Surrogate-model predictions

Calculations on the Ta_Al-Zr_Al pair in wurtzite AlN with ML-predicted HSE06 (remark: shallow levels aren't counted) yield a transition level above valence band (+2/+1) of 3.37 eV.
Calculations on S on O's site next to interstitial vanadium (V, which isn't a vacancy) in monoclinic HfO2 in P21/c with surrogate HSE (remark: shallow levels aren't counted) yield a (-2/-3) CTL above the VBM of 5.67 eV.